Properties predicted by machine learning for materials that may not exist (not calculations):

| Crystal | Space group | System | Functional | Remark | Result |
|---|---|---|---|---|---|
| fcc Au | - | In at infinite dilution | ML-DFT (r2SCAN) | - | E_sol relative to the pure solute element -0.6 eV |
| KGaTe2 | C2/m, #12 | V_Te | ML-r2SCAN+rVV10 with HSE06 band edges | further charges may be stable | (0/+) level relative to the valence band maximum 0.5 eV |